Machine-learning estimates, not calculations

Calculations on Au(111) on Ir<sub>3</sub>Si(101) with ML-predicted r2SCAN+rVV10 yield a work of separation of 2.95 J/m².

With ML-predicted r2SCAN+rVV10, we obtain for the Ga(010)/CaMoO<sub>4</sub>(001) (scheelite type) interface (remark: this method failed a lab check: a work of adhesion's change between two substrates) a work of separation of 0.52 J/m².

With ML-predicted r2SCAN+rVV10, we obtain for a BaNiF₆(101̄0)/Ag₂BaSnSe₄(001) stack a work of separation of 0.79 J/m².

Calculations on Zr<sub>3</sub>GeO<sub>8</sub>(103) on LiTa<sub>3</sub>O<sub>8</sub>(010) with ML-predicted r2SCAN+rVV10 yield a work of separation of 1.61 J/m².

With ML-predicted r2SCAN+rVV10, we obtain for hexagonal La(0001) on Sn(110) a work of separation of 2.35 J/m².

Calculations on SrNb<sub>2</sub>O<sub>6</sub>(010) on RbIO<sub>3</sub>(11-20) with ML-predicted r2SCAN+rVV10 yield a work of separation of 0.88 J/m².

Calculations on FePt(100) on PtGe<sub>2</sub>(010) with ML-predicted r2SCAN+rVV10 yield a work of separation of 3 J/m².

With ML-predicted r2SCAN+rVV10, we obtain for MoSi<sub>2</sub>(110) on PdTe<sub>2</sub>(0001) a work of separation of 1.45 J/m².

Calculations on Co<sub>2</sub>MnSn(111) on AuSn(0001) with ML-predicted r2SCAN+rVV10 yield a work of separation of 3.49 J/m².

With ML-predicted r2SCAN+rVV10, we obtain for Pmc21 InGaN2(010) [wurtzite (10-10)] on I4/mmm Ba4Sb2O(001) a work of separation of 1.68 J/m².

With ML-predicted r2SCAN+rVV10, we obtain for P-3m1 CaMg2Sb2(10-11) on Fm-3m Na2S(110) a work of separation of 0.59 J/m².

Calculations on LaB<sub>6</sub>(111) on InP(110) with ML-predicted r2SCAN+rVV10 (remark: this method failed a lab check: work of separation) yield a work of separation of 0.81 J/m².

Calculations on TlBiS<sub>2</sub>(10-14) on CuInTe<sub>2</sub>(110) with ML-predicted r2SCAN+rVV10 yield a work of separation of 0.52 J/m².

With ML-predicted r2SCAN+rVV10, we obtain for MgI<sub>2</sub>(01-11) on AlN(10-10) a work of separation of 0.7 J/m².

Calculations on Fddd TiSi2(001) on I4/mmm Na2HgO2(110) with ML-predicted r2SCAN+rVV10 (remark: this method failed a lab check: work of separation) yield a work of separation of 1.91 J/m².

With ML-predicted r2SCAN+rVV10, we obtain for RhF<sub>3</sub>(01-12) on cubic HfO<sub>2</sub>(110) a work of separation of 1.18 J/m².

With ML-predicted r2SCAN+rVV10, we obtain for WP<sub>2</sub>(010) on Ti(0001) a work of separation of 4.5 J/m².

Calculations on FeRh(100) on Ni<sub>3</sub>C(10-14) with ML-predicted r2SCAN+rVV10 yield a work of separation of 4.57 J/m².

With ML-predicted r2SCAN+rVV10, we obtain for Pnma PdGe(111) on P63/mmc Ta4AlC3(0001) a work of separation of 3.86 J/m².

Calculations on Pm-3m PaIr3(100) on P-3m1 La2O2S(01-11) with ML-predicted r2SCAN+rVV10 (remark: this method failed a lab check: work of separation) yield a work of separation of 1.88 J/m².

Calculations on CaMg<sub>2</sub>Bi<sub>2</sub>(10-11) on GaPO<sub>4</sub>(0001) with ML-predicted r2SCAN+rVV10 yield a work of separation of 1.99 J/m².

Calculations on Se(10-10) on LaOBr(001) with ML-predicted r2SCAN+rVV10 yield a work of separation of 0.21 J/m².

With ML-predicted r2SCAN+rVV10, we obtain for Ti<sub>3</sub>InN(111) on FeNi<sub>3</sub>(111) a work of separation of 4.58 J/m².

Calculations on CoAl(100) on TiPtGe(100) with ML-predicted r2SCAN+rVV10 (remark: this method failed a lab check: work of separation) yield a work of separation of 4.49 J/m².